Surrogate-model predictions

Within estimated HSE, the complex formed by a Ti-on-Al substitution and a Cr interstitial (Ti_{Al}–Crᵢ) in wurtzite AlN is found to have a binding energy (positive if they attract) (Ti_Al(+1) + Cr_i(+3) → Ti_Al–Cr_i(+4)) of -1.62 eV.
Within estimated HSE, Al on Si's site next to Ta on Si's site in beta-Si3N4 [P63/m] is found to have a binding energy (positive if they attract) (Al_Si(-1) + Ta_Si(-1) → Al_Si–Ta_Si(-2)) of -0.41 eV.
Within ML-estimated HSE, the complex formed by an As-on-O substitution and a Sc-on-Zr substitution (As_{O}–Sc_{Zr}) in monoclinic O₂Zr is found to have a binding energy (positive if they attract) (As_O(+5) + Sc_Zr(-1) → As_O–Sc_Zr(+4)) of 1.69 eV.
The complex formed by a vacant O site and a Cr interstitial (Va_{O}–Crᵢ) in polar orthorhombic HfO₂ [Pca2₁] was studied in ML-HSE, where its binding energy (positive if they attract) (v_O(-2) + Cr_i(-2) → v_O–Cr_i(-4)) equals 0.96 eV.
Within ML-HSE, the complex formed by N on the Ga site and a N interstitial (N_{Ga}–Nᵢ) in hexagonal GaN is found to have a binding energy (positive if they attract) (N_Ga(0) + N_i(-1) → N_Ga–N_i(-1)) of 3.55 eV.
The complex formed by a F-on-P substitution and a vacant P site (F_{P}–Va_{P}) in zincblende InP [F4̄3m] was studied in ML-HSE, where its binding energy (positive if they attract) (F_P(0) + v_P(-1) → F_P–v_P(-1)) equals 0.75 eV.
Ag on In's site next to Re on In's site in bixbyite In2O3 [Ia-3] was studied in ML-estimated HSE, where its binding energy (positive if they attract) (Fermi level at the conduction band's bottom) equals 1.49 eV.
The complex formed by a Fe-on-Si substitution and a Mg-on-Si substitution (Fe_{Si}–Mg_{Si}) in alpha-quartz O₂Si [P3₂21] was studied in surrogate HSE, where its binding energy (positive if they attract) (Fe_Si(0) + Mg_Si(+1) → Fe_Si–Mg_Si(+1)) equals 1.59 eV.
The complex formed by a F-on-Si substitution and a S-on-C substitution (F_{Si}–S_{C}) in 4H-CSi [P6₃mc] was studied in estimated HSE, where its binding energy (positive if they attract) (F_Si(0) + S_C(+2) → F_Si–S_C(+2)) equals 2.14 eV.
Within ML-estimated HSE, the complex formed by a F-on-O substitution and a Sr-on-Al substitution (F_{O}–Sr_{Al}) in corundum (Al₂O₃) is found to have a binding energy (positive if they attract) (F_O(+1) + Sr_Al(+1) → F_O–Sr_Al(+2)) of 0.41 eV.
The complex formed by a Ge-on-Ga substitution and a Ga interstitial (Ge_{Ga}–Gaᵢ) in beta-Ga₂O₃ [C2/m] was studied in ML-estimated HSE, where its binding energy (positive if they attract) (Ge_Ga(+1) + Ga_i(+3) → Ge_Ga–Ga_i(+4)) equals -1.07 eV.
Within ML-estimated HSE, Al on La's site next to interstitial Cl in hexagonal La2O3 [P-3m1] is found to have a binding energy (positive if they attract) (between neutral defects) of 0.65 eV.